Within an ML model of a dielectric-dependent hybrid+SOC, CaZrO3/Ba0.5Pb0.5TiO3 on PbHf0.75Sn0.25O3(001) (remark: this method failed a lab check) is found to have a valence band offset E$_v$(CaZrO$_3$) − E$_v$(Ba$_{0.5}$Pb$_{0.5}$TiO$_3$) of -1.21 eV.
Within an ML model of a dielectric-dependent hybrid+SOC, KTaO3/Sr0.5Pb0.5SnO3 on SrSnO3(001) (remark: this method failed a lab check) is found to have a valence band offset E$_v$(KTaO$_3$) − E$_v$(Sr$_{0.5}$Pb$_{0.5}$SnO$_3$) of -0.49 eV.
Within an ML model of a dielectric-dependent hybrid+SOC, the β-AlIn$_{0.5}$Ga$_{0.5}$O$_3$/β-Al$_{0.5}$Ga$_{1.5}$O$_3$ interface (substrate: β-Ga$_2$O$_3$(001)) (remark: this method failed a lab check) is found to have a valence band offset E$_v$(β-AlIn$_{0.5}$Ga$_{0.5}$O$_3$) − E$_v$(β-Al$_{0.5}$Ga$_{1.5}$O$_3$) of 0.02 eV.
the La$_{0.5}$Bi$_{0.5}$Al$_{0.75}$Sc$_{0.25}$O$_3$/NaSbO$_3$ interface (substrate: Ca$_{0.5}$Pb$_{0.5}$Zr$_{0.5}$Ge$_{0.5}$O$_3$(001)) was studied in an ML model of a dielectric-dependent hybrid+SOC (remark: this method failed a lab check), where its valence band offset E$_v$(La$_{0.5}$Bi$_{0.5}$Al$_{0.75}$Sc$_{0.25}$O$_3$) − E$_v$(NaSbO$_3$) equals 0.99 eV.